| Compound | Symmetry | Theory | Result |
|---|---|---|---|
| Ta2Ga | P-62m | ML-DFT-r2SCAN | largest principal plasma frequency 4.50 eV |
| Al2MgSe4 | P-42m | ML-r2SCAN+rVV10 | cohesive energy 4.00 eV/atom |
| Cu2AgNaS4 | P2/m | ML-r2SCAN+U | magnetic energy difference ΔE = E_other − E_FM (lowest-energy other order) -4 meV per magnetic atom |
| ZnNiAgGePt4 | Pmmn | ML-DFT-r2SCAN | fraction of incident sunlight absorbed by an opaque specimen 36.9 % |
| Sn4Zr3Y2 | P21/c | ML-DFT-r2SCAN | atomization energy per atom with SOC 4.89 eV/atom |
| SrZr4P6O24 | P21 | ML-DFT-r2SCAN | longitudinal acoustic velocity 5.94 km s⁻¹ |
| Cs2As5Rh5Se8S8 | C2/m | ML-DFT-r2SCAN | effective hole mass for density of states calculations 2.40 m_0 |
| Be2Li3Rb3H10 | I41/acd | ML-DFT-r2SCAN | cell volume per atom 13.2 Å³ per atom |